Estimates, from a fitted model

For each compound: ML-estimated bandgap [eV]; ML-estimated Young's modulus [GPa]
Ga2GePb0.92Sn0.08Se6 1.93, 43
TeS 1.38, 33
Cd0.02Ga0.98Sb0.99Te0.01 0.70, 77
N0.97Si0.03 (Fd-3m, no. 227) 7.11, 5.9
HgTeO4 2.53, 90
As2S2.4Se0.6 2.19, 29
Ag2NbO6Re 1.58, 130
Ge2BiSe2I3 1.47, 26
Ce0.67La0.33O1.885 3.29, 190
CsSnCO3F 4.05, 38
Li3Y0.8Sc0.2Br6 4.88, 27
BaCo0.63Ni0.37S2 0.80, 67
Tl10Zn2Sb4S13 1.87, 25
AlAs0.49Sb0.51 1.68, 90
Tl2Hg3Sb4 (C2/c) 0.31, 39
Cd0.97Mg0.03Te 1.58, 37
Y6NbLi9Bi6O25 3.27, 110
Si0.11Ti0.89Se2 0.14, 54
AuO2 1.50, 90
Sr2Ti3O8 3.20, 190
Al0.6In0.4As 1.79, 90
RbNb2PTe10 (Pc) 0.70, 27
Rb2Cu0.2Ag0.8AsS4 1.95, 23
MnC2Se6 (C2/c) 2.34, 20